These calculated values have been blurred a little, so none is exact

approximate HSE06 run on wurtzite GaN, Be substituting for Ga next to a Si atom occupying a Ga site finished: binding energy (positive if they attract) (Be_Ga(-1) + Si_Ga(+1) → Be_Ga–Si_Ga(0)) = 0.94 eV
approximate r2SCAN run on Al2O3 in R-3c, +1 state of F on interstitial sites, corundum (remark: At the highest saddle the closed shell isn't the lowest electronic state) finished: rate-limiting migration barrier (within the (0 0 1) plane) = 2.01 eV